Predictions of a model fitted to DFT for real and hypothetical materials:

Task: estimate the ML-r2SCAN with HSE06 band edges result for NiSi on 4H-SiC(0001) (remark: this method failed a lab check).
Answer: Schottky barrier to the conduction band 1.5 eV

Q: What does ML-r2SCAN meta-GGA give for Tm3O7As in P21/c (remark: 4f levels left out)?
A: The predicted VBM–CBM gap is 4.2 eV.

Q: What does ML-r2SCAN+rVV10 give for the (10-10) surface plane of Al2Tl4Se5 in P31m?
A: The surface energy γ is 0.3 J/m².

Task: estimate the ML-r2SCAN meta-GGA result for IrCs3F7 in P4/mbm.
Answer: bulk modulus B_0 26 GPa

Task: estimate the ML-r2SCAN meta-GGA result for the (20-21) surface plane of NdLaTeO6 in P-31c.
Answer: surface energy γ 1.1 J/m²

Q: What does ML-r2SCAN meta-GGA give for the largely disordered Be3Pt–a-ZrO2 interface (remark: a learned potential made the glass)?
A: The work of adhesion W_ad for rigid separation is 3.5 J/m².

Task: estimate the ML-HSE06+D3 result for RhAsSe3 in Pnma.
Answer: high-frequency dielectric constant 16

Q: What does ML-r2SCAN meta-GGA give for the (11-24) surface plane of BeScP in P63/mmc?
A: The surface energy γ is 1.5 J/m².

Q: What does ML-RPBE give for the (111) surface plane of Ni2Co21B6 in Fm-3m?
A: The E_ads(O) from RPBE is -0.3 eV.

Q: What does an ML model of the study of adsorption in HSE06 (starting from r2SCAN's structures) give for the (110) surface plane of Ru2CoSc in Fm-3m?
A: The E_ads(H) from HSE06 is -1.0 eV.

Task: estimate the ML-r2SCAN+rVV10 result for the Ag (111)/Si-terminated W5Si3 (110) interface (remark: this method failed a lab check).
Answer: interfacial work of separation 2.0 J/m²

Task: estimate the ML-r2SCAN with HSE06 band edges result for vanadium substituting for La in α-lanthanum metaborate (at the allowed chemical potentials that minimize its formation energy) (remark: further charges may be stable).
Answer: energy of defect formation with the Fermi level at the gap centre 2.3 eV